# Learned estimates of DFT results for known or invented materials (not first-principles results)

Compound & Space group & Functional & Estimated band gap [eV] \\
\hline
BaMgUO5 & C2/c & ML-HSE06 & 4.00 \\
Cr$_{2}$LuCsO$_{8}$ & No. 164 & ML-HSE06 & 4.05 \\